Machine-learning estimates, not calculations

ML-estimated r2SCAN+rVV10 gives a V(110)/TaN-terminated Ta₂N(112̄1) stack (remark: this method has passed no lab check, and failed one on pairs that react) an interfacial cleavage energy of 4.6 J/m².

ML-estimated r2SCAN+rVV10 predicts that Pm-3m LaPb3(111) on Pm-3n Nb3Ge(111) has a work of separation (WoS) of 2.3 J/m².

ML-estimated r2SCAN+rVV10 predicts that a MoSe₂(0001) (P6₃/mmc)/Si₂N₂O(100) (Cmc2₁) junction has a work of separation (WoS) of 0.4 J/m².

ML-estimated r2SCAN+rVV10 predicts that Al3Sc(111) on ZnF2(100) (rutile structure) (remark: this method has passed no lab check, and failed one on pairs that react) has an interfacial cleavage energy of 1.2 J/m².

ML-estimated r2SCAN+rVV10 gives an YSi₂(112̄0) (P6/mmm)/CrSb(101̄0) (P6₃/mmc) junction a work of separation (WoS) of 1.3 J/m².

ML-estimated r2SCAN+rVV10 predicts that a BiTi₈O₇(010) (Cmmm)/CaSnF₆(112̄0) (R3̄) junction (remark: this method failed a lab check: work of separation) has a work of separation (WoS) of 1.9 J/m².

ML-estimated r2SCAN+rVV10 gives a NbAs₂(201̄) (C2/m)/CuAu₃(100) (Pm3̄m) junction a work of separation (WoS) of 2.3 J/m².

ML-estimated r2SCAN+rVV10 predicts that an YSi₂(103) (I4₁/amd)/NbAu₂(112̄0) (P6/mmm) junction has a work of separation (WoS) of 2.8 J/m².

ML-estimated r2SCAN+rVV10 gives a NbIr(100) (P4/mmm)/Nb₃B₂(100) (P4/mbm) junction a work of separation (WoS) of 5.7 J/m².

ML-estimated r2SCAN+rVV10 predicts that a VB₂(101̄2) (P6/mmm)/AgBr(110) (Fm3̄m) junction (remark: this method failed a lab check: work of separation) has a work of separation (WoS) of 1.9 J/m².

ML-estimated r2SCAN+rVV10 predicts that a Fe(100) (Im3̄m)/ScS(100) (Fm3̄m) junction has a work of separation (WoS) of 2 J/m².

ML-estimated r2SCAN+rVV10 gives Cd(0001) on Al-ended V2AlC(0001) (211 MAX structure) (remark: this method has passed no lab check, and failed one on pairs that react) an interfacial cleavage energy of 1.4 J/m².

ML-estimated r2SCAN+rVV10 predicts that a VRh₃(110) (Pm3̄m)/Re(0001) (P6₃/mmc) junction has a work of separation (WoS) of 4.8 J/m².

ML-estimated r2SCAN+rVV10 predicts that Hf(0001) on Ti2N(111) (anti-rutile structure) (remark: this method has passed no lab check, and failed one on pairs that react) has an interfacial cleavage energy of 3.6 J/m².

ML-estimated r2SCAN+rVV10 gives a ZrN(100) (Fm3̄m)/Sn(101) (I4₁/amd) junction a work of separation (WoS) of 1.4 J/m².

ML-estimated r2SCAN+rVV10 gives a W(110) (Im3̄m)/AlAs(100) (F4̄3m) junction (remark: this method failed a lab check: work of separation) a work of separation (WoS) of 3.3 J/m².

ML-estimated r2SCAN+rVV10 gives a ZrMo₂O₈(001) (C2/c)/HgF₂(110) (Fm3̄m) junction a work of separation (WoS) of 0.7 J/m².

ML-estimated r2SCAN+rVV10 gives a Zr₂Se(100) (Pnnm)/Ac(111) (Fm3̄m) junction a work of separation (WoS) of 1.7 J/m².

ML-estimated r2SCAN+rVV10 predicts that a TiAl(101)/rutile-structured SiO₂(110) stack (remark: this method failed a lab check: a work of adhesion's change between two substrates) has an interfacial cleavage energy of 1.4 J/m².

ML-estimated r2SCAN+rVV10 predicts that Pb(001) on Ta2C(0001) (anti-CdI2 structure) (remark: this method has passed no lab check, and failed one on pairs that react) has an interfacial cleavage energy of 2.6 J/m².

ML-estimated r2SCAN+rVV10 predicts that a Ni₂Ge(001) (Pnma)/YOF(011̄2) (R3̄m) junction (remark: this method failed a lab check: work of separation) has a work of separation (WoS) of 1.2 J/m².

ML-estimated r2SCAN+rVV10 predicts that a Cs(110) (Im3̄m)/AgAlS₂(101) (I4̄2d) junction (remark: this method failed a lab check: work of separation) has a work of separation (WoS) of 0.9 J/m².

ML-estimated r2SCAN+rVV10 gives a LaMg₂(110) (Fd3̄m)/KYS₂(101̄4) (R3̄m) junction (remark: this method failed a lab check: work of separation) a work of separation (WoS) of 0.8 J/m².

ML-estimated r2SCAN+rVV10 predicts that Pnma PtGe(001) on Cmcm ZrSi2(001) has a work of separation (WoS) of 2.1 J/m².